Q: What does ML-RPBE give for the (101) surface of Ga5P4Se (Immm)?
A: The ΔE_O (RPBE) is 0.23 eV.

Q: What does ML-RPBE give for the (110) Nd3Ir4AuO14 surface (P-1, triclinic)?
A: The ΔE_H (RPBE) is -1.26 eV.

Q: What does ML-RPBE give for the (10-1) surface of TaNb2C2 (C2/c)?
A: The ΔE_H (RPBE) is -0.76 eV.

Task: estimate the ML-BEEF-vdW, on RPBE's structures result for the (111) GdPd3 surface (Pm-3m, cubic).
Answer: BEEF-vdW chlorine adsorption energy E_ads -1.74 eV